Surrogate-model predictions for known or invented materials.

formula	theory	electron barrier [eV]
film of Mo(110) on Ca-terminated orthorhombic perovskite-structured CaSnO3(010)	ML-r²SCAN+rVV10 with HSE06 band edges	0.1
film of Os(0001) on scheelite-structured LiYF4(112)	ML-r²SCAN+rVV10 with HSE06 band edges	4.5
Fe(110) on YPO4(100) (zircon structure)	ML-r²SCAN+rVV10 with HSE06 band edges	3.5
Cu(111) on PbF2(111) (fluorite structure)	ML-r²SCAN+rVV10 with HSE06 band edges	2.3
film of Zn(0001) on berlinite-structured AlPO4(10−12)	ML-r²SCAN+rVV10 with HSE06 band edges	2.4
film of RuAl(110) on orthorhombic perovskite-structured LaInO3(001)	ML-r²SCAN+rVV10 with HSE06 band edges	1.4
film of Pd(111) on orthorhombic perovskite-structured CaTiO3(001)	ML-r²SCAN+rVV10 with HSE06 band edges	0.7
film of Zr(0001) on antifluorite-structured Na2O(111)	ML-r²SCAN+rVV10 with HSE06 band edges	2.2
film of CoAl(110) on C(001) (diamond type)	ML-r²SCAN+rVV10 with HSE06 band edges	4.4
film of Nb(110) on fluorite-structured SrF2(111)	ML-r²SCAN+rVV10 with HSE06 band edges	2.5
film of Pb(111) on scheelite-structured LiYF4(112)	ML-r²SCAN+rVV10 with HSE06 band edges	3.7
film of Ru(0001) on SiO2(001) (α-cristobalite type)	ML-r²SCAN+rVV10 with HSE06 band edges	3.6
film of Pb(111) on Ca-terminated orthorhombic perovskite-structured CaSnO3(010)	ML-r²SCAN+rVV10 with HSE06 band edges	0.8
film of V(110) on bismite-structured Bi2O3(010)	ML-r²SCAN+rVV10 with HSE06 band edges	0.9
film of Cu(111) on X2 oxyorthosilicate-structured Y2SiO5(−111)	ML-r²SCAN+rVV10 with HSE06 band edges	3.0
film of Cd(0001) on zircon-structured YVO4(100)	ML-r²SCAN+rVV10 with HSE06 band edges	0.3